Estimates for ideal, clean interfaces

At the surrogate r²SCAN+rVV10 level, I-43d Y2C3(110) on R-3m Sr2NBr(10-14) (remark: this method failed a lab check: work of separation) shows a work of separation of 1.21 J/m². At the surrogate r²SCAN+rVV10 level, fcc Au (100) on rhombohedral NiS (10-11) shows a work of separation of 1.52 J/m². At the surrogate r²SCAN+rVV10 level, 1:2 ordered perovskite Ba3MgNb2O9 (11-20) on cubic MgTe2 (110) shows a work of separation of 0.79 J/m². According to surrogate r²SCAN+rVV10, Fm-3m ZrN(100) on Fm-3m DyH2(111) has a work of separation of 1.58 J/m².